I-42d AgInSe2(110) on P-4m2 AlInAs2(100) [zincblende (110)] | ML-r²SCAN+rVV10 (remark: this method failed a lab check) | work of separation: 1.4 J/m²
Hf2GeMoWC [P2/m] | ML-r²SCAN | plasma frequency: 3.5 eV
Hg0.1875Cd0.8125S/GaAs on InP(001) | ML-HSE06 + spin-orbit coupling (remark: this method failed a lab check) | hole barrier from the first layer into the second: -1.3 eV
amorphous B71P17Co12 oxide | ML-r²SCAN with HSE06's shift (remark: a learned potential made the glass; this method failed a lab check) | predicted Tauc gap: 5.7 eV
Ca3DyCo9SnAs2 [P-3m1] | ML-r²SCAN | formation energy: -0.3 eV/atom
ordered CsNa0.5Li1.5Ba [R3m] | ML-r²SCAN+rVV10 | formation energy: 0.0 eV/atom
LiScAgBiO3 [Pmmm] | ML-r²SCAN+rVV10 | bulk modulus: 91 GPa
Cr3Co2SiC [Fd-3m] | ML-r²SCAN | formation energy: -0.1 eV/atom
monolayer SnS2 on NbSe2 | ML-r²SCAN+rVV10 with HSE06 band edges (remark: this method failed a lab check) | electron barrier: 0.8 eV
AlGaAs2(001) with a PdSb overlayer | ML-r²SCAN with HSE06 band edges (remark: this method failed a lab check) | electron barrier: 1.0 eV
TiZn3 on Si(110), with segregated S | ML-r²SCAN with HSE06 band edges (remark: this method failed a lab check) | electron barrier: 0.3 eV
CsK5Ru2O9 [Pnma] | ML-r²SCAN | static dielectric constant: 9